Surrogate-model predictions for real and hypothetical materials:

ML-r2SCAN+rVV10 predicts that amorphous Sn40In35Zn25 oxide (remark: a learned potential made the glass) has a formation energy E_f of -1.7 eV/atom.

ML-r2SCAN+rVV10 gives non-crystalline HfNH (atomic ratio Hf:N:H = 44:37:19, 2.592 g/cc) (remark: a learned potential made the glass) a formation energy E_f of -1.4 eV/atom.

ML-r2SCAN+rVV10 predicts that non-crystalline Hf₂₃Zr₇Ti₃.₃O₆₆.₇ (remark: a learned potential made the glass) has a formation energy E_f of -3.7 eV/atom.

ML-r2SCAN gives a-CoTiW (atomic ratio Co:Ti:W = 63:29:8) (remark: a learned potential made the glass) a formation energy E_f of 0.0 eV/atom.

ML-r2SCAN+rVV10 gives non-crystalline Hf–Sc–Al–O–N (19 at.% Hf, 11.1 at.% Sc, 9.5 at.% Al, 43.5 at.% O and 16.9 at.% N) (remark: a learned potential made the glass) a formation energy E_f of -3.0 eV/atom.

ML-r2SCAN+rVV10 predicts that non-crystalline Hf–Zr–Al–La–O–N (17.1 at.% Hf, 9.4 at.% Zr, 7.4 at.% Al, 5.1 at.% La, 39.7 at.% O and 21.4 at.% N) (remark: a learned potential made the glass) has a formation energy E_f of -2.9 eV/atom.

ML-r2SCAN+rVV10 gives amorphous Sn73Ga17Zr10 oxide (remark: a learned potential made the glass) a formation energy E_f of -2.0 eV/atom.

ML-r2SCAN+rVV10 predicts that non-crystalline ZrH (atomic ratio Zr:H = 71:29, 1.683 g/cc) (remark: a learned potential made the glass) has a formation energy E_f of -0.2 eV/atom.